Mg3RhTe8Zn4 (Cm, #8)
functional: ML-r2SCAN+rVV10
ΔEf: -0.59 eV per atom

Bi11CuIn8Sn2 (P4/mmm, #123)
functional: ML-r2SCAN+rVV10
ΔEf: 0.08 eV per atom

Cl5MnRb3 (I4/mcm, #140)
functional: ML-r2SCAN+U
ΔEf: -2.07 eV per atom

HfK3Pu2S6 (C2/m, #12)
functional: ML-r2SCAN+rVV10
ΔEf: -1.90 eV per atom

GeMn12Ni2Pt9 (P1, #1)
functional: ML-DFT-r2SCAN
ΔEf: -0.56 eV per atom

H6MnNa3 (Fm-3m, #225)
functional: ML-PBE0
ΔEf: -0.14 eV per atom

Cs4CaO3 (P21/c)
functional: ML-r2SCAN+rVV10
ΔEf: -1.68 eV per atom

Ba2FrH2P (P2_12_12_1, #19)
functional: ML-DFT-r2SCAN
ΔEf: -0.69 eV per atom

Ga5NaSe8 (Cmc2_1, #36)
functional: ML-r2SCAN+rVV10
ΔEf: -0.77 eV per atom

ordered Hf0.75Zr0.25Fe (P4/mmm, #123)
functional: ML-DFT-r2SCAN
ΔEf: -0.09 eV per atom

CrF8InNa2 (Cmmm, #65)
functional: ML-r2SCAN+U+rVV10
ΔEf: -2.98 eV per atom

ZrSb4Pd3Pb5 (P4/mmm)
functional: ML-r2SCAN+rVV10
ΔEf: -0.28 eV per atom

InY4 (Pm-3m, #221)
functional: ML-DFT-r2SCAN
ΔEf: -0.23 eV per atom

RbCe3TiN5 (R3m)
functional: ML-DFT-r2SCAN
ΔEf: -1.46 eV per atom

IrMgRhSi (F-43m, #216)
functional: ML-DFT-r2SCAN
ΔEf: -0.70 eV per atom

MgNb2Ta (Pmmm, #47)
functional: ML-DFT-r2SCAN
ΔEf: 0.11 eV per atom

YPt2Cu3 (Imm2)
functional: ML-DFT-r2SCAN
ΔEf: -0.57 eV per atom

Cu2SnTaTe5 (P2, #3)
functional: ML-r2SCAN+rVV10
ΔEf: -0.22 eV per atom

NiO3PRa2Sc (I-4, #82)
functional: ML-DFT-r2SCAN
ΔEf: -2.41 eV per atom

Ga3Sc8Sn2 (Cmmm, #65)
functional: ML-DFT-r2SCAN
ΔEf: -0.62 eV per atom

FrGeH (Pbcm, #57)
functional: ML-DFT-r2SCAN
ΔEf: -0.20 eV per atom

B10Nb5Ni16TcTm6 (Amm2, #38)
functional: ML-DFT-r2SCAN
ΔEf: -0.54 eV per atom

Ag4InMgZn2 (R-3m, #166)
functional: ML-DFT-r2SCAN
ΔEf: -0.07 eV per atom

Ag2LiZn (Fm-3m, #225)
functional: ML-DFT-r2SCAN
ΔEf: -0.15 eV per atom